Compound	Method	Remark	Conduction band offset Ec(insulator) − Ec(semiconductor) [eV]
a-Dy₂O₃/Ga₂AsP	ML-r2SCAN with hybrid band edges	a learned potential made the glass; this method failed a lab check; 4f levels left out	1.2
a-TaO₁.₈₂N₀.₄₅/GaN	ML-r2SCAN with hybrid band edges	a learned potential made the glass; this method failed a lab check	0.8
amorphous Ti0.6Ga0.4O1.31N0.33 on SiGe3	ML-r2SCAN with hybrid band edges	a learned potential made the glass; this method failed a lab check	0.8
a-Pt₀.₉Ba₀.₁O₁.₆₃N₀.₁₈/GaAs	ML-r2SCAN with hybrid band edges	a learned potential made the glass; this method failed a lab check	1.0
a-Y₀.₈Pr₀.₂O₁.₅/Si	ML-r2SCAN with hybrid band edges	a learned potential made the glass; this method failed a lab check; 4f levels left out	1.6
amorphous Hf0.7Al0.3O1.85 on InAlAs2	ML-r2SCAN with hybrid band edges	a learned potential made the glass; this method failed a lab check	2.0
amorphous Y0.7La0.3O1.5 on GaN	ML-r2SCAN with hybrid band edges	a learned potential made the glass; this method failed a lab check	1.5
a-Ta₀.₇Ge₀.₃O₂.₃₅/monolayer MoS₂	ML-r2SCAN with hybrid band edges	a learned potential made the glass; this method failed a lab check	1.3
a-Y₂O₃/Ge₇Sn	ML-r2SCAN with hybrid band edges	a learned potential made the glass; this method failed a lab check	2.8
a-B₀.₈Ge₀.₂O₁.₆/InP	ML-r2SCAN with hybrid band edges	a learned potential made the glass; this method failed a lab check	4.0
a-Ga₀.₉Dy₀.₁O₁.₅/GaP	ML-r2SCAN with hybrid band edges	a learned potential made the glass; this method failed a lab check; 4f levels left out	-0.3
a-Ga₀.₈Si₀.₂O₁.₆/monolayer WS₂	ML-r2SCAN with hybrid band edges	a learned potential made the glass; this method failed a lab check	0.1